We used a machine-learned model to estimate what the named method would give for every value below; these are not calculations or measurements. Some random noise has been added.

Turning to one Pd atom in an interstitial position held at a vacancy decorated with two Be on adjacent substitutional sites in Ge, the surrogate HSE06 interstitial trapping energy (energy before capture minus energy after, neutral charge states throughout) amounts to 3.0 eV.
Q: What is the surrogate HSE06 stepwise interstitial binding energy for a dopant-vacancy complex of composition ZnV in germanium after capturing the Ag interstitial (remark: all defects neutral)? A: 3.2 eV.
Property: cumulative binding energy; system: the vacancy-dopant cluster S3SnV in germanium (remark: all defects neutral); surrogate HSE06 value: 6.61 eV.
Within the surrogate HSE06 approximation, the interstitial detachment energy (cost of moving the added interstitial far from the cluster, all species neutral) for interstitial Ru attached to a vacancy whose nearest neighbours include three Al in Ge takes the value 3.0 eV.
For the interstitial trapping energy (energy before capture minus energy after, neutral charge states throughout) for vanadium at an interstitial site trapped by a cluster of four Bi substituted next to a vacancy in Si (Fd-3m), the surrogate HSE06 value is 0.9 eV.
The value we adopt for the surrogate HSE06 pair binding energy of one Nb atom in an interstitial position as a nearest neighbour of Mo at an interstitial site in germanium (remark: all defects neutral) is about 1.75 eV.
Going by surrogate HSE06, the capture energy (drop in energy on adding one neutral interstitial to the neutral cluster) for the complex formed when the Cr_i defect joins a complex of one vacancy and four Sb on adjoining lattice sites in Si (Fd-3m) should be 1.07 eV.
The surrogate HSE06 number for the pair stabilization energy (energy saved by combining two neutral defects into a neutral complex) of a single Mo interstitial immediately neighbouring Ru occupying one Si site in silicon is 2.1 eV.
Using surrogate HSE06, we find that the neutral-state binding energy for Pd substituting for Si in the first coordination shell of an interstitial vanadium atom in SiGe (F-43m) is about 1.6 eV.
For the Ni_i defect paired with a substitutional Be atom at nearest-neighbour distance in silicon (remark: all defects neutral), the surrogate HSE06 pairwise binding energy is 2.0 eV.
System: the O_Si substitutional defect with the Sn_Ge substitutional defect as its nearest neighbour in SiGe (F-43m) (remark: all defects neutral); functional: surrogate HSE06; defect-pair binding energy: 1.1 eV.
For germanium with an extra Co atom between lattice sites sitting right next to the B_Ge substitutional defect (remark: all defects neutral), the defect-pair binding energy expected from surrogate HSE06 is 1.0 eV.
Surrogate HSE06 stepwise interstitial binding energy for Ge containing Zr at an interstitial site attached to a complex of one vacancy and one As on adjoining lattice sites (remark: all defects neutral): about 2.68 eV.
In the case of Zr at an interstitial site directly beside substitutional vanadium in Si (remark: all defects neutral), the binding energy from surrogate HSE06 is about 1.78 eV.
